Calculated results with some random noise added

formula & space group & case & method & remark & result \\
\hline
wurtzite BeO & - & C substituting O and migrating via a O vacancy carrying total charge 0 & approximate r2SCAN & - & long-range migration barrier (within the (0 0 1) plane) 2.97 eV \\
cubic Y2O3 & - & Si on Y's site next to Zr on Y's site & approximate HSE06 & - & (0/-1) level measured from the valence band maximum 5.59 eV \\
bixbyite In2O3 & - & nearest-neighbor pair of Hf substituting for In and C at an O site & approximate HSE06 & the host may rearrange around C_O–Hf_In(+5); C_O–Hf_In(+5) may not be converged; C_O–Hf_In(+2) has rearranged away from the named sites & +5/+2 thermodynamic level (from VBM) 1.79 eV \\
Hf0.5Zr0.5O2 in hafnia's polar orthorhombic form, with Hf and Zr in alternate (001) planes & - & single H interstitial paired with a single O interstitial at nearest-neighbour distance & approximate HSE06 & - & ε(+1/-1) − E_V 2.28 eV \\
monoclinic Ga2O3 & - & Fe at a site normally held by Ga and one N atom in place of a host O atom on neighbouring sites & approximate HSE06 & Fe_Ga–N_O(+2) has rearranged away from the named sites; the host may rearrange around Fe_Ga–N_O(+2) & depth of the +2/+1 level below the CBM 3.53 eV \\
hexagonal La2O3 & P-3m1 & Si on the La site & approximate HSE06 & - & transition level above valence band (+1/-1) 4.13 eV \\
SiGe, ordered as zinc blende (the real alloy is random) & - & arsenic replacing a silicon atom next to an arsenic atom occupying a silicon site & approximate HSE06 & As_Si–As_Si(+2) can rearrange into a lower defect; As_Si–As_Si can rearrange into a lower defect & equilibrium binding energy at the valence band's top -0.49 eV \\
diamond-cubic Ge & - & Si on Ge's site next to interstitial Li & approximate HSE06 & - & neutral-state association energy -0.51 eV \\
m-HfO2 & - & Y on Hf's site next to interstitial F & approximate HSE06 & Y_Hf–F_i(+1) can rearrange into a lower defect; Y_Hf–F_i(+1) is lower with its parts further apart; the host may rearrange around Y_Hf–F_i(+1); a lower state of Y_Hf–F_i(+1) may be missing; Y_Hf–F_i(0) can rearrange into a lower defect; the host may rearrange around Y_Hf–F_i(0); Y_Hf–F_i can rearrange into a lower defect & position of the +1/0 level above the VBM 0.71 eV \\
4H-SiC & - & single As atom replacing Si adjacent to the C_i defect & approximate HSE06 & - & fixed-charge binding energy for As_Si(+1) + C_i(0) → As_Si–C_i(+1) -0.29 eV \\
2H-WSe2 & P63/mmc & nearest-neighbor pair of P replacing a Se atom and an O_Se substitution & approximate HSE06 & - & binding energy (positive if they attract) (O_Se(0) + P_Se(-1) → O_Se–P_Se(-1)) 0.26 eV \\
α-Al2O3 & - & F-on-O substitution with the La_Al substitutional defect as its nearest neighbour & approximate HSE06 & - & binding energy (positive if they attract) (F_O(+1) + La_Al(+1) → F_O–La_Al(+2)) 0.32 eV \\
zinc-blende BAs & - & arsenic vacancy paired with a H_i interstitial & approximate HSE06 & v_As–H_i(0) can rearrange into a lower defect; v_As–H_i can rearrange into a lower defect; v_As(0) can rearrange into a lower defect & complex binding energy with E_F at mid-gap 3.81 eV \\
zinc-blende GaP & - & O on P's site next to Zn on Ga's site & approximate HSE06 & - & binding energy (positive if they attract) (Fermi level at the conduction band's bottom) -0.31 eV \\
In0.5Ga0.5As, with In and Ga in alternate (001) planes (the real alloy is mostly random) & - & substitutional C on the As sublattice next to substitutional Zn on the Ga sublattice & approximate HSE06 & at or just beyond a band edge in HSE06 & E(-1/-2) − E_VBM 0.09 eV \\
low quartz (SiO2) & - & Al on Si's site next to interstitial K & approximate HSE06 & - & ε(+1/0) referenced to the valence band edge 0.62 eV \\
monoclinic ZrO2 & - & nearest-neighbor pair of Ta replacing a Zr atom and N substituting for O & approximate HSE06 & - & ε(+3/0) referenced to the valence band edge 1.6 eV \\
zinc-blende GaAs & F-43m & O on As's site next to Zn on Ga's site & approximate HSE06 & - & binding energy (positive if they attract) (between neutral defects) 1.81 eV \\
zinc-blende ZnS & - & nearest-neighbor pair of a vacancy on the sulfur site and substitutional chlorine on the sulfur sublattice & approximate HSE06 & the host may rearrange around Cl_S–v_S(0) & CBM-referenced depth of ε(+1/0) 0.55 eV \\
β-Si3N4 & - & O_N-Si_N pair & approximate HSE06 & - & ε(+2/0) − E_V 2.45 eV \\
anatase TiO2 & - & vacancy-assisted Hf on Ti sites (with V_Ti) in the -4 charge state & approximate HSE06 & The r2SCAN search in 216 sites also met a path whose top is at only about 2.3 eV & migration barrier (within the (1 0 -1) plane) 2.67 eV \\
wurtzite AlN & - & nearest-neighbor pair of a Zr_Al substitution and Hf on the Al site & approximate HSE06 & - & binding energy evaluated at the conduction band's bottom 1.44 eV \\
zinc-blende AlAs & - & O atom occupying an As site next to the Al vacancy & approximate HSE06 & v_Al can rearrange into a lower defect & binding energy of the pair in charge state +1 1.39 eV \\
Sc2O3 & Ia-3 & interstitial Ga diffusion, bixbyite, charge +3 & approximate HSE06 & - & rate-limiting migration barrier (in all three dimensions) 1.42 eV \\